Surrogate-model predictions

surrogate r2SCAN+rVV10 gives La(111)/Ta-terminated tungsten carbide-type TaN(10−11) (remark: this method has passed no lab check, and failed one on pairs that react) a work of separation of 2.95 J/m².
surrogate r2SCAN+rVV10 gives Co2MnAl(100) (Fm-3m) on Mo2B(001) (I4/mcm) a work of separation of 5.55 J/m².
surrogate r2SCAN+rVV10 gives P42/mnm Ti2N(110) on P63mc CdS(10-10) (remark: this method failed a lab check: work of separation) a work of separation of 3.03 J/m².
surrogate r2SCAN+rVV10 predicts that P-6m2 TaN(10-10) on P63/mmc V2AlC(0001) has a work of separation of 4.68 J/m².
surrogate r2SCAN+rVV10 predicts that Ni3Si(110) (Pm-3m) on Cu2GeTe3(010) (Imm2) has a work of separation of 2.42 J/m².
surrogate r2SCAN+rVV10 gives TbZn(100) (Pm-3m) on TlAgTe(001) (Pnma) (remark: this method failed a lab check: work of separation) a work of separation of 2.15 J/m².
surrogate r2SCAN+rVV10 gives Ni3S2(21-31) (R32) on ThSe2(101) (Pnma) (remark: this method failed a lab check: work of separation) a work of separation of 0.5 J/m².
surrogate r2SCAN+rVV10 gives ZrIr3(100) (Pm-3m) on W(100) (Pm-3n) a work of separation of 6.2 J/m².
surrogate r2SCAN+rVV10 predicts that I4/mmm MoSi2(101) on I41/amd Mo2N(001) has a work of separation of 3.27 J/m².
surrogate r2SCAN+rVV10 predicts that Pnma SrSnO3(010) on Fm-3m TbN(100) has a work of separation of 2 J/m².
surrogate r2SCAN+rVV10 gives Rh(110) (Fm-3m) on CaBr2(010) (Pnnm) (remark: this method failed a lab check: work of separation) a work of separation of 0.83 J/m².
surrogate r2SCAN+rVV10 gives Co(111) (Fm-3m) on SrGa4(103) (I4/mmm) a work of separation of 2.78 J/m².
surrogate r2SCAN+rVV10 predicts that Rb2HgO2(001) (I4/mmm) on CdS(10-10) (P63mc) has a work of separation of 0.28 J/m².
surrogate r2SCAN+rVV10 predicts that P63/mmc C(0001) on Pm-3m BaZrO3(100) (remark: this method failed a lab check: work of separation) has a work of separation of 0.53 J/m².
surrogate r2SCAN+rVV10 gives ZnAs2(100) (P21/c) on ZnSe(100) (F-43m) a work of separation of 0.64 J/m².
surrogate r2SCAN+rVV10 predicts that Y5Si3(0001) (P63/mcm) on Sr(10-10) (P63/mmc) has a work of separation of 1.39 J/m².
surrogate r2SCAN+rVV10 predicts that CoAl(110) on B-ended ScB2(11−21) (aluminium diboride structure) (remark: this method has passed no lab check, and failed one on pairs that react) has a work of separation of 4.1 J/m².
surrogate r2SCAN+rVV10 predicts that Au(110) (Fm-3m) on Ni3Se2(01-12) (R32) has a work of separation of 1.21 J/m².
surrogate r2SCAN+rVV10 predicts that YPt2(110) (Fd-3m) on CaTiO3(001) (Pnma) (remark: this method failed a lab check: work of separation) has a work of separation of 1.75 J/m².
surrogate r2SCAN+rVV10 predicts that ThTe(111) (Pm-3m) on ScSi(010) (Cmcm) has a work of separation of 1.65 J/m².
surrogate r2SCAN+rVV10 gives Ta2GaC(0001) (P63/mmc) on P(010) (Cmce) (remark: this method failed a lab check: work of separation) a work of separation of 2.95 J/m².
surrogate r2SCAN+rVV10 gives HfW2(111) (Fd-3m) on In6WO12(0001) (R-3) (remark: this method failed a lab check: work of separation) a work of separation of 3.43 J/m².
surrogate r2SCAN+rVV10 predicts that Ta3AlC2(0001) (P63/mmc) on HoHg(110) (Pm-3m) has a work of separation of 3.3 J/m².
surrogate r2SCAN+rVV10 gives CuScO2(11-20) (P63/mmc) on LiF(100) (Fm-3m) a work of separation of 0.77 J/m².
surrogate r2SCAN+rVV10 gives I4/mcm Ta2B(101) on P42/mnm SnO2(100) (remark: this method failed a lab check: work of separation) a work of separation of 3.61 J/m².
surrogate r2SCAN+rVV10 predicts that InTe(100) (Fm-3m) on ZrRu(100) (Pm-3m) has a work of separation of 2.77 J/m².
surrogate r2SCAN+rVV10 predicts that Pm-3m ThRh3(111) on Fm-3m Pb(111) has a work of separation of 2.53 J/m².
surrogate r2SCAN+rVV10 predicts that Pm-3m YbHg(111) on Im-3m W(111) has a work of separation of 2.55 J/m².
surrogate r2SCAN+rVV10 gives Na3P(10-10) (P63/mmc) on CdSe(0001)B (P63mc) a work of separation of 1.09 J/m².
surrogate r2SCAN+rVV10 gives Pm-3m TiRe(111) on Fm-3m KF(100) (remark: this method failed a lab check: work of separation) a work of separation of 0.78 J/m².
surrogate r2SCAN+rVV10 gives ZrB12(111) (Fm-3m) on NaNO3(0001) (R-3c) (remark: this method failed a lab check: work of separation) a work of separation of 1.63 J/m².
surrogate r2SCAN+rVV10 gives Co(0001)/CaMoO4(001) (remark: this method failed a lab check: a work of adhesion's change between two substrates) a work of separation of 1.09 J/m².